Formula & Space group & Functional & Remark & κph,min [W/m-K] \\
\hline
MgTa2Ir3 & P4/mmm, #123 & ML-DFT (r2SCAN) & probably metallic, and in good metals electrons carry most of the heat & 0.804 \\
Rb2Al6ScCl18 & R-3, #148 & ML-r²SCAN+U & - & 0.386 \\
La8Cu3O16 & P-1 & ML-DFT (r2SCAN) & - & 1.13 \\
Ra3Ge2N2 & P21/m, #11 & ML-r²SCAN+rVV10 & probably metallic, and in good metals electrons carry most of the heat & 0.397 \\
Ni3Ru2 & P4/mmm & ML-DFT (r2SCAN) & probably metallic, and in good metals electrons carry most of the heat & 1.41 \\
TaGa12PdO18 & Fd-3m, #227 & ML-DFT (r2SCAN) & - & 1.47 \\
Li3Hg2In3Te8 & P-4, #81 & ML-r²SCAN+rVV10 & - & 0.314 \\
Cu6CoBaS8 & F-43m & ML-DFT (r2SCAN) & probably metallic, and in good metals electrons carry most of the heat & 0.710 \\
ScPdSb & F-43m, #216 & ML-DFT (r2SCAN) & - & 0.745 \\
Mg5ZrAg4 & P4/mmm, #123 & ML-DFT (r2SCAN) & probably metallic, and in good metals electrons carry most of the heat & 0.725 \\
Co2(SbO4)(OH) & Pnnm, #58 & ML-r²SCAN+U & - & 1.48 \\
Eu3Co2 & P21/m, #11 & ML-DFT (r2SCAN) & probably metallic, and in good metals electrons carry most of the heat & 0.330 \\
barium lanthanum indate (BaLaInO4) & P21/c, #14 & ML-DFT (r2SCAN) & - & 0.90 \\
CaScCr2F10 & Immm & ML-r²SCAN+U & - & 1.29 \\
Ba10Te5O17 & P-1, #2 & ML-DFT (r2SCAN) & - & 0.604 \\
Na2MgRhGa4 & Amm2, #38 & ML-DFT (r2SCAN) & probably metallic, and in good metals electrons carry most of the heat & 0.664 \\